Estimates from a network trained on simulations

LaScTa2Zn12 (Cm), (100) surface by ML-r²SCAN => surface energy 1.38 J/m2
intermetallic ScCuZn3 (P21/m, monoclinic) by ML-r²SCAN => estimated band gap 0.00 eV
glassy Te-Ge-Sb (18 at.% Ge and 17 at.% Sb, balance Te) by ML-r²SCAN (remark: a learned potential made the glass) => static dielectric constant 37.0
R-3m PdCoO2(0001) on R-3m Ca2Pt3O8(0001) by ML-r2SCAN+rVV10 with HSE06 band edges (remark: this method failed a lab check) => electron barrier 1.06 eV
Ta4VC4 (tantalum vanadium carbide) (I4/m, tetragonal) by ML-r²SCAN => formation energy -0.66 eV/atom
Hf/AlN(0001) Schottky contact by ML-r2SCAN with HSE06 band edges (remark: this method failed a lab check) => electron barrier 2.99 eV
SiGe/amorphous Hf2Sc2O7 interface by ML-r2SCAN with hybrid band edges (remark: a learned potential made the glass; this method failed a lab check) => electron barrier 2.05 eV
RbGaO2 (rubidium gallium oxide) (R-3m, rhombohedral) by an ML model of an optimally tuned hybrid with spin-orbit coupling => estimated band gap 5.32 eV
SrZn2O3 (strontium zinc oxide) (Immm, orthorhombic), N(O) by ML-r2SCAN with HSE06 band edges (remark: further charges may be stable) => transition level above valence band (0/-1) 1.24 eV
Y3Ni4Zn2 (Amm2) by ML-r²SCAN => bulk modulus 99 GPa
glassy Ti-Ta-Nb-P-O (cation ratio Ti:Ta:Nb:P = 80:10:7:3) by ML-r2SCAN+rVV10 (remark: a learned potential made the glass) => density 4.42 g/cm³
glassy niobium titanium hafnium zirconium oxide (Nb0.63Ti0.16Hf0.15Zr0.06O2.315) by ML-r2SCAN with HSE06's shift (remark: a learned potential made the glass; this method failed a lab check) => estimated Tauc gap 4.18 eV
AlSbTe4 (C2/m) by ML-optB86b-vdW => formation energy -0.12 eV/atom
Ba2Ca6Y2ZnPd4 (P4/mmm) by ML-r²SCAN => bulk modulus 29.2 GPa
Bi(0001)/In2O3(0001) (corundum type) interface by ML-r2SCAN+rVV10 (remark: this method failed a lab check) => work of separation 0.66 J/m²
AlCoGe (aluminum cobalt germanide) (P-62m, hexagonal), Va(Co)^0, Co-rich chemical potentials by ML-r²SCAN => formation energy 0.78 eV
intermetallic Nb14VCr (Cmmm, orthorhombic) by ML-r²SCAN => plasma frequency 5.15 eV
KNb0.5Sb0.5O3/BaZrO3 on SrGeO3(001) by an ML model of a dielectric-dependent hybrid + SOC (remark: this method failed a lab check) => hole barrier from the first layer into the second -0.34 eV
glassy S-As-Se (24 at.% As and 7 at.% Se, balance S) by an ML model of a learned potential => density 2.72 g/cm³
glassy B18.2Si14Al10.1O32.3N25.4 by ML-r2SCAN with HSE06's shift (remark: a learned potential made the glass; this method failed a lab check) => estimated Tauc gap 5.15 eV
Ac2CTe (R-3m, rhombohedral) by ML-r²SCAN => formation energy -0.93 eV/atom
SiO2(101) (P43212) on a monoclinic TaON(100) substrate by ML-r2SCAN+rVV10 (remark: this method failed a lab check) => work of separation 2.56 J/m²
MgSrMnWO6 (C2/c) by ML-r2SCAN+U => estimated band gap 2.45 eV
CsRb2Y2Cl9 (cesium rubidium yttrium chloride) (Pnn2, orthorhombic) by ML-HSE => electronic permittivity 2.60
ordered Sr6Hf0.75Zr0.25O8 (Pm-3m, cubic) by ML-HSE => estimated band gap 4.91 eV
Zr in the Mo matrix (T = 800 K) by ML-r²SCAN => free energy of segregation to grain boundaries -0.59 eV
InAl3Sb4 (I-42m), at 300 K by ML-r2SCAN+rVV10 => isotopically pure lattice thermal conductivity 20.2 W/(m K)
YAgTe2 (yttrium silver telluride) (P-421m, tetragonal), Va(Ag)^0, Ag-rich chemical potentials by ML-r²SCAN => formation energy 0.48 eV
Ag5Ga4Al (P-1) by ML-r2SCAN, from the Fermi surface => mean plasma frequency 6.97 eV
CuPd(110) on NiSi(011) (MnP structure) by ML-r2SCAN+rVV10 (remark: this method failed a lab check) => work of separation 3.50 J/m²
CaMn6B2O14 (C2/m) by ML-r2SCAN+U (remark: without LO-TO splitting) => highest zone-center phonon frequency 1131 cm-1
I-42d CuGaS2(101) on P-4m2 AlInP2(112) [zincblende (110)] by ML-r2SCAN+rVV10 (remark: this method failed a lab check) => work of separation 0.99 J/m²